A fitted model's guesses for materials that may not exist

We ran ML-r²SCAN+rVV10 on CrInBa2Te5 (#36) and found that its predicted minimum direct band gap is 0.55 eV.